1. Zn0.125Mg0.875S0.8125Te0.1875/Ge0.96875Sn0.03125 on GaAs(110): ML-HSE06 + spin-orbit coupling estimated band gap E_g of Zn0.125Mg0.875S0.8125Te0.1875 3.1 eV
2. In0.0625Al0.3125Ga0.625P/AlxGa1−xSb (x = 0.6875) interface, pseudomorphic on GaAs(001): ML-HSE06 + spin-orbit coupling estimated band gap E_g of In0.0625Al0.3125Ga0.625P 1.8 eV
3. Al0.5Ga0.5As0.875Sb0.125/GaAs0.625P0.375 on Al0.125Ga0.875P(001): ML-HSE06 + spin-orbit coupling estimated band gap E_g of Al0.5Ga0.5As0.875Sb0.125 1.2 eV
4. ZnO/In0.0625Al0.25Ga0.6875N interface, pseudomorphic on AlN(0001): ML-HSE06 + spin-orbit coupling estimated band gap E_g of ZnO 2.4 eV
5. Al0.0625Ga0.9375As0.5625Sb0.4375/InAs interface, pseudomorphic on In0.375Al0.625As(001): ML-HSE06 + spin-orbit coupling estimated band gap E_g of Al0.0625Ga0.9375As0.5625Sb0.4375 0.9 eV
6. InAs1−xSbx (x = 0.125)/GaP1−xSbx (x = 0.5) interface, pseudomorphic on InP(001): ML-HSE06 + spin-orbit coupling estimated band gap E_g of InAs0.875Sb0.125 0.16 eV
7. AlxGa1−xSb (x = 0.875)/GaSb interface, pseudomorphic on InP(001): ML-HSE06 + spin-orbit coupling estimated band gap E_g of Al0.875Ga0.125Sb 1.1 eV
8. GaAs1−xSbx (x = 0.4375)/In0.1875Al0.8125As0.375Sb0.625 interface, pseudomorphic on InP(001): ML-HSE06 + spin-orbit coupling estimated band gap E_g of GaAs0.5625Sb0.4375 0.7 eV